According to ML-r2SCAN+rVV10 shifted to the HSE06 gap, CH6SnI3N3 (P21/c) has a refractive index at 589 nm of 2.26.
According to ML-DFT-r2SCAN, AgGe2Al5 (I4/mmm) has an intensity reflection coefficient at 650 nm of 82.0 %.